compound & symmetry & system & method & surface formation energy [J/m^2] \\
\hline
Sm3Ga5Co6B12C2 & Pbam & (130) surface & ML-r2SCAN & 1.9 \\
Zr$_5$Si$_3$B(11$\bar{2}$2) surface & P6$_3$/mcm, hexagonal & - & ML-r2SCAN & 2.0 \\
Ca10Ga6Ge9 & R-3m & (0001) surface & ML-r2SCAN & 0.7 \\
VGe & Cmcm & (111) surface & ML-PBEsol & 1.4 \\